Predictions of a model fitted to DFT for real and hypothetical materials:

ML-r²SCAN with HSE06's shift run on amorphous Ga₀.₄₃S₀.₃₂Te₀.₂₅ (remark: a learned potential made the glass; this method failed a lab check) finished: estimated Tauc gap = 1.37 eV
ML-r²SCAN with HSE06's shift run on amorphous Mg69Al31 oxide (remark: a learned potential made the glass; this method failed a lab check) finished: estimated Tauc gap = 4.51 eV
ML-r²SCAN with HSE06's shift run on amorphous As34Si10Se56 (remark: a learned potential made the glass; this method failed a lab check) finished: estimated Tauc gap = 1.72 eV
ML-r²SCAN with HSE06's shift run on amorphous silicon aluminum boron oxynitride (Si₀.₆₅Al₀.₁₉B₀.₁₆O₀.₈₀₁N₀.₆₈₃) (remark: a learned potential made the glass; this method failed a lab check) finished: estimated Tauc gap = 5.21 eV
ML-r²SCAN with HSE06's shift run on amorphous In₀.₄₄Ge₀.₂Te₀.₂P₀.₁₆ (remark: a learned potential made the glass; this method failed a lab check) finished: estimated Tauc gap = 0.40 eV
ML-r²SCAN with HSE06's shift run on amorphous silicon titanium oxynitride (Si₀.₈₁Ti₀.₁₉O₀.₆₈₇N₀.₈₇₅) (remark: a learned potential made the glass; this method failed a lab check) finished: estimated Tauc gap = 3.45 eV
ML-r²SCAN with HSE06's shift run on amorphous Si26Sb30Se38Te6 (remark: a learned potential made the glass; this method failed a lab check) finished: estimated Tauc gap = 1.00 eV
ML-r²SCAN with HSE06's shift run on amorphous boron barium yttrium oxynitride (B₀.₆₈Ba₀.₂₄Y₀.₀₈O₀.₂₂₉N₀.₇₆₇) (remark: a learned potential made the glass; this method failed a lab check) finished: estimated Tauc gap = 3.75 eV
ML-r²SCAN with HSE06's shift run on amorphous Ta45Al30Nb25 oxide (remark: a learned potential made the glass; this method failed a lab check) finished: estimated Tauc gap = 4.48 eV
ML-r²SCAN with HSE06's shift run on amorphous Al₀.₄₆Bi₀.₃₁Hf₀.₂₃O₁.₆₁ (remark: a learned potential made the glass; this method failed a lab check) finished: estimated Tauc gap = 3.92 eV
ML-r²SCAN with HSE06's shift run on amorphous silicon magnesium oxynitride (Si₀.₅₉Mg₀.₄₁O₀.₇₉₅N₀.₅₃) (remark: a learned potential made the glass; this method failed a lab check) finished: estimated Tauc gap = 5.01 eV
ML-r²SCAN with HSE06's shift run on amorphous Se₀.₄₇Te₀.₃₄Ge₀.₁₉ (remark: a learned potential made the glass; this method failed a lab check) finished: estimated Tauc gap = 1.08 eV
ML-r²SCAN with HSE06's shift run on amorphous B₀.₆₆Te₀.₂₇Ge₀.₀₇O₁.₆₇ (remark: a learned potential made the glass; this method failed a lab check) finished: estimated Tauc gap = 4.20 eV
ML-r²SCAN with HSE06's shift run on amorphous Hf₀.₆₁Si₀.₂₄Zr₀.₁₅Ox (remark: a learned potential made the glass; this method failed a lab check) finished: estimated Tauc gap = 5.53 eV
ML-r²SCAN with HSE06's shift run on amorphous Zn61Co31Ga8 oxide (remark: a learned potential made the glass; this method failed a lab check) finished: estimated Tauc gap = 2.90 eV
ML-r²SCAN with HSE06's shift run on amorphous Hf₀.₇₂B₀.₂₈O₁.₈₆ (remark: a learned potential made the glass; this method failed a lab check) finished: estimated Tauc gap = 5.65 eV